{"compound": "UY2O6", "space_group": "C2/m", "method": "ML-hybrid DFT (HSE06)", "estimated least direct gap with spin-orbit coupling [eV]": 3.22}
{"compound": "Sr6Sb2N", "space_group": "Fm-3m", "method": "ML-DFT (r2SCAN)", "absorption of a small sphere in water (400 to 700 nm) [μm²/μm³]": 8.73}
{"compound": "CoFe4Cr2Al", "space_group": "P4/mmm", "method": "ML-DFT (r2SCAN)", "mean interband ε2 from 800 to 2500 nm": 46.8}
{"compound": "Nb2FeLiO6F2", "space_group": "P2_1/c", "method": "ML-r2SCAN+U", "volume [Å³ per atom]": 11.6}